# Predictions of a model fitted to DFT for materials that may not exist

4H-SiC covered by a-Ta0.7La0.3O2.2
functional: ML-r²SCAN with hybrid band edges
remark: a learned potential made the glass; this method failed a lab check
electron barrier height: 0.4 eV

GaN covered by a-Ti0.8Be0.2O1.8
functional: ML-r²SCAN with hybrid band edges
remark: a learned potential made the glass; this method failed a lab check
electron barrier height: 0.7 eV